Task: estimate the ML-r2SCAN+rVV10 result for 2L-CaPS3 (remark: this method failed a lab check).
Answer: reversible work of separation per unit interface area 0.20 J/m2

Q: What does ML-r2SCAN+rVV10 give for 2L-Fe2S2O9 (remark: this method failed a lab check)?
A: The reversible work of separation per unit interface area is 0.34 J/m2.

Task: estimate the ML-r2SCAN+rVV10 result for 2L-YAgP2Se6 (remark: this method failed a lab check).
Answer: reversible work of separation per unit interface area 0.25 J/m2

Q: What does ML-r2SCAN+rVV10 give for bilayer NiBr2 (remark: this method failed a lab check)?
A: The reversible work of separation per unit interface area is 0.22 J/m2.

Q: What does ML-r2SCAN+rVV10 give for 2L-Y2PI2 (remark: this method failed a lab check)?
A: The reversible work of separation per unit interface area is 0.23 J/m2.

Task: estimate the ML-r2SCAN+rVV10 result for 2L-ScBr3 (remark: this method failed a lab check).
Answer: reversible work of separation per unit interface area 0.18 J/m2

Task: estimate the ML-r2SCAN+rVV10 result for bilayer MnSe (remark: this method failed a lab check).
Answer: reversible work of separation per unit interface area 0.35 J/m2

Task: estimate the ML-r2SCAN+rVV10 result for 2L-HfSe3 (remark: this method failed a lab check).
Answer: reversible work of separation per unit interface area 0.34 J/m2

Q: What does ML-r2SCAN+rVV10 give for 2L-SrHCl (remark: this method failed a lab check)?
A: The reversible work of separation per unit interface area is 0.37 J/m2.

Q: What does ML-r2SCAN+rVV10 give for 2L-BrIS (remark: this method failed a lab check)?
A: The reversible work of separation per unit interface area is 0.24 J/m2.

Q: What does ML-r2SCAN+rVV10 give for 2L-SbHCl (remark: this method failed a lab check)?
A: The reversible work of separation per unit interface area is 0.25 J/m2.

Task: estimate the ML-r2SCAN+rVV10 result for 2L-MgCl2 (remark: this method failed a lab check).
Answer: reversible work of separation per unit interface area 0.17 J/m2

Q: What does ML-r2SCAN+rVV10 give for 2L-ZrVTe4 (remark: this method failed a lab check)?
A: The reversible work of separation per unit interface area is 0.35 J/m2.

Q: What does ML-r2SCAN+rVV10 give for 2L-VTe2Br2 (remark: this method failed a lab check)?
A: The reversible work of separation per unit interface area is 0.24 J/m2.

Task: estimate the ML-r2SCAN+rVV10 result for bilayer TiF4 (remark: this method failed a lab check).
Answer: reversible work of separation per unit interface area 0.30 J/m2

Task: estimate the ML-r2SCAN+rVV10 result for 2L-Cu2As4S3Cl2 (remark: this method failed a lab check).
Answer: reversible work of separation per unit interface area 0.35 J/m2

Q: What does ML-r2SCAN+rVV10 give for 2L-Mg2Al2S5 (remark: this method failed a lab check)?
A: The reversible work of separation per unit interface area is 0.25 J/m2.

Q: What does ML-r2SCAN+rVV10 give for bilayer GaSiTe (remark: this method failed a lab check)?
A: The reversible work of separation per unit interface area is 0.26 J/m2.

Task: estimate the ML-r2SCAN+rVV10 result for 2L-CrPS3 (remark: this method failed a lab check).
Answer: reversible work of separation per unit interface area 0.27 J/m2

Task: estimate the ML-r2SCAN+rVV10 result for 2L-CoSe (remark: this method failed a lab check).
Answer: reversible work of separation per unit interface area 0.38 J/m2

Q: What does ML-r2SCAN+rVV10 give for 2L-BaO (remark: this method failed a lab check)?
A: The reversible work of separation per unit interface area is 0.39 J/m2.

Task: estimate the ML-r2SCAN+rVV10 result for 2L-AuI (remark: this method failed a lab check).
Answer: reversible work of separation per unit interface area 0.26 J/m2

Q: What does ML-r2SCAN+rVV10 give for bilayer NiB2N2Br2 (remark: this method failed a lab check)?
A: The reversible work of separation per unit interface area is 0.26 J/m2.

Q: What does ML-r2SCAN+rVV10 give for 2L-CaAsSe3 (remark: this method failed a lab check)?
A: The reversible work of separation per unit interface area is 0.25 J/m2.